According to ML-r2SCAN, RhAs2 (space group Cmcm) has an intraband plasma frequency of 3.56 eV.

According to ML-r2SCAN, La₄Al₅I₂ (space group Cmmm) has an intraband plasma frequency of 1.98 eV.